Surrogate-model predictions

When a film of cubic NiAl(110) on orthorhombic YGe₃(021) is calculated with ML-estimated r2SCAN+rVV10, the work of separation per unit area is 2.05 J m⁻². We ran ML-estimated r2SCAN+rVV10 on P63/m Nb3Te4(10-10) on P63/mmc Ti2GaC(0001) and found that its work of separation per unit area is 2.48 J m⁻². We ran ML-estimated r2SCAN+rVV10 on a film of orthorhombic Nb₅B₆(010) on bcc W(110) and found that its work of separation per unit area is 5.07 J m⁻². When a film of TiSi₂(010) (Fddd) on hexagonal Ti₂GaC(0001) is calculated with ML-estimated r2SCAN+rVV10, the work of separation per unit area is 3.86 J m⁻². When I4/mcm Ta5Si3(101) on R-3c Ga2O3(01-12) is calculated with ML-estimated r2SCAN+rVV10 (remark: this method failed a lab check: work of separation), the work of separation per unit area is 2.65 J m⁻². We ran ML-estimated r2SCAN+rVV10 on a film of hexagonal WB₂(101̄2) on bcc Cs(111) and found that its work of separation per unit area is 1.03 J m⁻². When a film of hexagonal HfB₂(101̄1) on trigonal Ti₃O(0001) is calculated with ML-estimated r2SCAN+rVV10, the work of separation per unit area is 4.54 J m⁻². When a film of cubic ScAl₃(100) on tetragonal Cu₂ZnSnSe₄(100) is calculated with ML-estimated r2SCAN+rVV10 (remark: this method failed a lab check: work of separation), the work of separation per unit area is 1.74 J m⁻². When a film of fcc Pt(110) on cubic CaSe(100) is calculated with ML-estimated r2SCAN+rVV10 (remark: this method failed a lab check: work of separation), the work of separation per unit area is 1.64 J m⁻². When a film of tetragonal Zr₃GeO₈(001) on orthorhombic Ba₂ZnSb₂(010) is calculated with ML-estimated r2SCAN+rVV10, the work of separation per unit area is 0.79 J m⁻². When P42/mnm MoO2(101) on R-3m HgIn(01-12) is calculated with ML-estimated r2SCAN+rVV10, the work of separation per unit area is 1.08 J m⁻². We ran ML-estimated r2SCAN+rVV10 on a film of bcc Li(111) on hexagonal Y₅Ge₃(0001) and found that its work of separation per unit area is 1.52 J m⁻². When a film of cubic FeRh(110) on tetragonal CrO₂(110) is calculated with ML-estimated r2SCAN+rVV10, the work of separation per unit area is 2.44 J m⁻². We ran ML-estimated r2SCAN+rVV10 on P6/mmm HfB2(11-20) on P212121 BaSiO3(001) (remark: this method failed a lab check: work of separation) and found that its work of separation per unit area is 1.79 J m⁻². We ran ML-estimated r2SCAN+rVV10 on a film of cubic ScB₁₂(111) on cubic MgAu(111) and found that its work of separation per unit area is 2.76 J m⁻². When a film of FeB-type ZrGe(001) on tetragonal Mo₅Ge₃(110) is calculated with ML-estimated r2SCAN+rVV10, the work of separation per unit area is 2.92 J m⁻². When a film of C15 YPt₂(110) on tetragonal Cu₂ZnGeS₄(110) is calculated with ML-estimated r2SCAN+rVV10 (remark: this method failed a lab check: work of separation), the work of separation per unit area is 1.78 J m⁻². We ran ML-estimated r2SCAN+rVV10 on a film of orthorhombic MgB₄(001) on tetragonal InPS₄(100) and found that its work of separation per unit area is 1.75 J m⁻². We ran ML-estimated r2SCAN+rVV10 on Fd-3m Si(111) on Pm-3m CsHgF3(100) and found that its work of separation per unit area is 2.89 J m⁻². When a film of zircon-type TaBO₄(110) on orthorhombic YAlO₃(110) is calculated with ML-estimated r2SCAN+rVV10, the work of separation per unit area is 1.27 J m⁻². We ran ML-estimated r2SCAN+rVV10 on Pna21 MgSiN2(010) on Fm-3m Rb2TeCl6(100) and found that its work of separation per unit area is 0.35 J m⁻². We ran ML-estimated r2SCAN+rVV10 on I4/mcm Fe2B(001) on P63/m Nb3Te4(10-10) and found that its work of separation per unit area is 2.41 J m⁻². When a film of orthorhombic HfSi(210) on cubic HfB₁₂(100) is calculated with ML-estimated r2SCAN+rVV10, the work of separation per unit area is 3.51 J m⁻². When a film of C15 LuIr₂(110) on cubic C(100) is calculated with ML-estimated r2SCAN+rVV10 (remark: this method failed a lab check: work of separation), the work of separation per unit area is 3.96 J m⁻².